Estimated by a model fitted to DFT

[ML-predicted r²SCAN+rVV10] cubic Ir(100) deposited on tetragonal Ta4N5(100): work of separation = 4.3 J m-2
[ML-predicted r²SCAN+rVV10] bcc Na(111) deposited on tetragonal AlGaAs2(100) [zincblende (110)] (remark: this method failed a lab check: work of separation): work of separation = 0.9 J m-2